Neural-network predictions for possibly hypothetical materials (not first-principles results):

We ran ML-HSE06 with spin–orbit coupling on the In$_{0.8125}$Ga$_{0.1875}$P$_{0.625}$Sb$_{0.375}$/GaAs$_{0.5625}$Sb$_{0.4375}$ heterojunction, pseudomorphic on InAs(001) (remark: this method failed a lab check) and found that its ΔE$_v$ (first layer relative to the second layer) is -0.27 eV. We ran ML-HSE on V$_3$(HPO$_4$)$_4$·4H$_2$O in P2$_1$/c and found that its estimated band gap is 2.77 eV.